Neural-network predictions for real and hypothetical materials (not simulated directly)

| Formula | Symmetry | System | Theory | VBM depth below vacuum [eV] |
|---|---|---|---|---|
| LiYHf5Zr10O30 | P1 | (1-21) surface, from the bulk band edges | ML-r2SCAN | 3.32 |